Rough figures, taken from calculations and perturbed at random

* alpha-quartz SiO2 (P3221), C_Si-Li_i complex: approximate HSE06 (remark: C_Si–Li_i can rearrange into a lower defect) binding energy (attraction positive) for C_Si(0) + Li_i(0) → C_Si–Li_i(0) 1.67 eV
* hexagonal La2O3, substitutional nitrogen on the oxygen sublattice paired with silicon in place of one lanthanum atom: approximate HSE06 (remark: N_O–Si_La(+6) may not be converged; N_O–Si_La(+5) may not be converged) ε(+6/+5) above the valence band maximum 1.18 eV
* wurtzite GaN, O substituting for N directly beside one F atom in an interstitial position: approximate HSE06 (remark: F_i can rearrange into a lower defect) Fermi-level-dependent binding energy at the conduction band's bottom 0.9 eV
* wurtzite ZnO, single Cu atom replacing Zn paired with a vacant O site at nearest-neighbour distance: approximate HSE06 complex binding energy for total charge -1 0.88 eV
* 4H-SiC (P63mc), Be_Si-N_C pair: approximate HSE06 binding energy with the Fermi level at the valence band's top 0.95 eV
* HfZrO4 (Pc), interstitial H atom and interstitial H side by side, an ordered alloy: approximate HSE06 charge-neutral pair binding energy 2.59 eV
* diamond-cubic Ge, one Si atom in place of a host Ge atom as a nearest neighbour of a single F interstitial: approximate HSE06 Fermi-level-dependent binding energy at the conduction band's bottom 0.4 eV
* zinc-blende GaSb, +2 state of Si atom at an interstitial site: approximate HSE06 migration barrier (in all three dimensions) 1.72 eV
* zinc-blende ZnSe, N_Se-V_Se pair: approximate HSE06 pair binding energy at total charge +1 1.04 eV
* bulk 2H-WSe2, interstitial As atom in the 0 charge state, unpaired electrons: 1: approximate HSE06 activation energy for migration (within the (0 0 1) plane) 0.7 eV
* 2H-MoS2 (P63/mmc), complex of rhenium replacing a molybdenum atom and the molybdenum vacancy: approximate HSE06 (remark: the donor level of Re_Mo is probably too deep) binding energy (positive if they attract) (Re_Mo(+1) + v_Mo(-2) → Re_Mo–v_Mo(-1)) 1.31 eV
* zinc-blende SiGe (F-43m), complex of substitutional tin on the germanium sublattice and a hydrogen interstitial, an ordered alloy: approximate HSE06 (remark: Sn_Ge–H_i(+1) can rearrange into a lower defect) position of the +1/-1 level above the VBM 0.54 eV